Estimates for ideal, clean interfaces

{"formula": "ScAl3(110) (Pm-3m) with a DyH2(110) (Fm-3m) overlayer", "xc": "ML-predicted r2SCAN+rVV10", "work of separation [J/m²]": 1.6}
{"formula": "LaAsTe(101) (Pnma) with a ZnTe(100) (F-43m) overlayer", "xc": "ML-predicted r2SCAN+rVV10", "work of separation [J/m²]": 0.5}
{"formula": "SnO2(100) (P4_2/mnm) with an InSb(110) (F-43m) overlayer", "xc": "ML-predicted r2SCAN+rVV10", "work of separation [J/m²]": 0.8}
{"formula": "KF(100) (Fm-3m) with a SrNbO3(010) (Pnma) overlayer", "xc": "ML-predicted r2SCAN+rVV10", "remark": "this method failed a lab check: work of separation", "work of separation [J/m²]": 1}